Estimated by a model fitted to DFT

At the surrogate HSE level, Be(Hf)–La(Hf) in monoclinic hafnia shows a pairing energy (positive = bound) for Fermi level in the middle of the gap of 0.28 eV.

According to ML-HSE, Cl on F's site next to Ta on Ca's site in CaF2 (space group Fm-3m) (remark: shallow levels aren't counted) has a charge-state transition level (0/−1) under the CBM of 1.19 eV.

According to estimated r²SCAN, migration of the In(Ir)–V(Ir) pair in iridium (Ir) has a migration barrier of 2.7 eV.

At the estimated HSE level, Al(Mo)–Clᵢ in 2H-molybdenum disulphide (space group P6₃/mmc, No. 194) shows a pairing energy (positive = bound) for Al(Mo)⁻² + Clᵢ⁺¹ ⇌ (Al(Mo)–Clᵢ)⁻¹ of 1.69 eV.

At the ML-HSE level, B on Sn's site next to C on O's site in α-SnO (space group P4/nmm) shows a pairing energy (positive = bound) for B(Sn)⁺¹ + C(O)⁰ + 2 h⁺ ⇌ (B(Sn)–C(O))⁺³ of 2.23 eV.

At the ML-predicted r²SCAN level, migration of the C(O)–V(O) pair in beryllia (BeO) (space group P6₃mc, No. 186) (wurtzite, q=0) shows a migration barrier of 3.03 eV.

At the estimated r²SCAN level, migration of the La interstitial in boron arsenide (BAs) (space group F4̄3m, No. 216) (zinc-blende, q=+3) shows a migration barrier of 2.72 eV.

At the ML-estimated HSE level, Ge(Si)–Crᵢ in α-quartz silicon dioxide (space group P3₂21, No. 154) shows a pairing energy (positive = bound) for Ge(Si)⁰ + Crᵢ⁺¹ ⇌ (Ge(Si)–Crᵢ)⁺¹ of 0.24 eV.